ML-r2SCAN gives Co1 Hf2 N1 in #166 a ρ(300 K) of 57 μΩ-cm.

ML-r2SCAN predicts that Rh2 Sr3 Zn2 in #57 has a ρ(300 K) of 60 μΩ-cm.

ML-r2SCAN gives Ni2Mg3Zn3 in R3m a ρ(300 K) of 10 μΩ-cm.

ML-r2SCAN gives Ir2Cu3 in Fdd2 a ρ(300 K) of 26 μΩ-cm.

ML-PBEsol gives Ba3 Cu2 O9 Ru1 in #12 a ρ(300 K) of 127 μΩ-cm.

ML-r2SCAN gives Al6 Ba3 Ga10 Pd6 in #129 a ρ(300 K) of 33 μΩ-cm.

ML-PBEsol with spin–orbit coupling gives In1 Pd1 Sb1 in #152 a ρ(300 K) of 38 μΩ-cm.

ML-r2SCAN gives Sr2Pd2Sb in C2/c a ρ(300 K) of 57 μΩ-cm.

ML-PBEsol with spin–orbit coupling gives Bi1 Mg1 Pd2 in #225 a ρ(300 K) of 31 μΩ-cm.

ML-PBEsol predicts that Ca5 La3 Pd18 Rh12 Sb7 in #107 has a ρ(300 K) of 47 μΩ-cm.

ML-PBEsol with spin–orbit coupling gives Al1 W1 in #51 a ρ(300 K) of 22 μΩ-cm.

ML-PBEsol with spin–orbit coupling predicts that Si1 Zn1 in #129 has a ρ(300 K) of 10 μΩ-cm.

ML-r2SCAN predicts that Bi1 Pd1 S1 in #198 has a ρ(300 K) of 54 μΩ-cm.

ML-r2SCAN predicts that LaAu in Pm-3m has a ρ(300 K) of 38 μΩ-cm.

ML-r2SCAN predicts that Fe2 Pd6 Ti1 in #69 has a ρ(300 K) of 12 μΩ-cm.

ML-PBEsol with spin–orbit coupling predicts that Ga2 Ir1 Sc5 in #140 has a ρ(300 K) of 175 μΩ-cm.